Worth remembering: TmH1.96N0.017Ta0.003 has an ML-estimated highest Raman-active frequency of 1194 cm⁻¹.
Worth remembering: Lu2V2O6.3S0.7 has an ML-estimated highest Raman-active frequency of 748 cm⁻¹.
Worth remembering: TiFe2Bi2WO10 has an ML-estimated highest Raman-active frequency of 819 cm⁻¹.
Worth remembering: Ba3Cl2O2 has an ML-estimated highest Raman-active frequency of 296 cm⁻¹.
Worth remembering: NiBi2 has an ML-estimated highest Raman-active frequency of 182 cm⁻¹.
Worth remembering: Cmce Zr6BCl11.2K2.8 has an ML-estimated highest Raman-active frequency of 472 cm⁻¹.
Worth remembering: La2Te3CuO13 has an ML-estimated highest Raman-active frequency of 806 cm⁻¹.